Surrogate-model predictions for possibly hypothetical materials

Na in Mo at 400 K was studied in ML-r²SCAN, where its ΔG_seg (bulk → GB) equals -1.24 eV. the ZnSnF6(01-12) (R-3)/InP(110) (F-43m) interface was studied in ML-r2SCAN+rVV10 (remark: this method failed a lab check), where its work of separation equals 0.54 J m-2. GdNdGaAlO6 in I41/a, tetragonal was studied in ML-HSE06 (remark: without LO-TO splitting), where its highest-frequency Γ mode without LO–TO splitting equals 750 cm-1. Ba5Hg7TeSe11 (010) in Ccc2, orthorhombic (from the bulk band edges) was studied in ML-HSE06, where its ionisation energy equals 5.90 eV. the Au(001)–MgTiO3(0001) interface was studied in ML-r2SCAN+rVV10 with HSE06 band edges, where its n-type SBH equals 3.06 eV. Within ML-r2SCAN+U, La2Mo2O7 in I41/a, tetragonal is found to have a bulk modulus of 181 GPa. the Ti3Pd5/GaN(000-1) contact was studied in ML-r²SCAN, where its γ_int equals 0.83 J m-2. Within ML-r2SCAN+rVV10 with HSE06 band edges, the Zn(0001)–Bi2O3(−101) interface is found to have an n-type SBH of 1.33 eV. the 1L SnS/V(110) interface was studied in ML-r2SCAN+rVV10 with HSE06 band edges (remark: this method failed a lab check), where its n-type SBH equals 0.94 eV. Within ML-r²SCAN, WPd9Al2 in P4/mmm, tetragonal is found to have a formation enthalpy of -0.42 eV per atom. glassy Ge0.27Te0.57Se0.16 was studied in ML-r2SCAN+rVV10 (remark: a learned potential made the glass), where its mass density equals 5.15 g/cm^3. Within ML-r²SCAN, ScTiFe4 (100) in F-43m, cubic is found to have a surface energy γ of 2.42 J m-2. Within ML-r2SCAN+rVV10, MgZnAs2 in Pca21, orthorhombic (remark: without LO-TO splitting) is found to have a highest-frequency Γ mode without LO–TO splitting of 281 cm-1. Within ML-r²SCAN, neutral V_N in La3Ta2N6 in I4/mmm, tetragonal (N-rich) is found to have a ΔEf of 3.33 eV. Within ML-r2SCAN+rVV10, C5H6N3Br in P-1, triclinic is found to have a hole mass of 5.2 m_e. SrCu2GaSn in P21/m, monoclinic was studied in ML-r²SCAN, where its predicted Eg equals 0.00 eV.